These calculated values have been blurred a little, so none is exact.

The short answer is that the approximate HSE06 hybrid DFT ε(0/-1) − E_v for a defect pair of Zn substituting for Ga and Mg substituting for Ga in beta-gallia (C2/m) is 1.22 eV.
In the approximate HSE06 hybrid DFT description of a defect pair of a vacant Si site and P substituting for Si in 4H-carborundum (P6_3mc) (remark: P_Si–v_Si(+1) can rearrange into a lower defect; P_Si–v_Si can rearrange into a lower defect; v_Si can rearrange into a lower defect), the binding energy of the complex (isolated defects minus complex) for Fermi energy at the valence band edge is -0.33 eV.
Method: approximate r²SCAN (VASP, relaxed); property: electron Schottky barrier shift Δφ_Bn; structure: a-Mo0.33Si0.67/Si (contact sample 1, dopant: Al_Si, plane 3, site 1, NN: 4 Si); value: 0.5 eV.
Next is interstitial Cu at the InAs/GaSb(001) interface (at a coverage of 1.33 × 10¹⁴ atoms cm⁻²), where approximate HSE06 hybrid DFT puts the relative energy of an interstitial in the bulk of InAs (main interface site as zero) at 0.02 eV.
Our approximate r²SCAN+rVV10 with HSE06 band edges estimate of the valence band discontinuity ΔE_v (positive if higher in TiO2) for I41/amd TiO2(112) on Pbam Bi2Al4O9(010) is about -1.76 eV.
The table lists the approximate r2SCAN meta-GGA migration barrier in all three dimensions for migration of the La_Ti–Va_Ti pair in rutile titanium(IV) oxide (charge state -5) (remark: The guest and the vacancy have formal charges of one sign, so they may repel, and be kept together only by the definition) as about 2.30 eV.
Estimated binding energy of the complex (isolated defects minus complex) for neutral defects for a defect pair of Ga substituting for Zn and F substituting for O in wurtzite zinc monoxide (approximate HSE06 hybrid DFT): -0.8 eV.
